Predictions of a model fitted to DFT:

ML-r²SCAN gives orthorhombic HfCrSb (Pnma, orthorhombic) an imaginary part of the interband dielectric function at 0.5 eV of 36.0.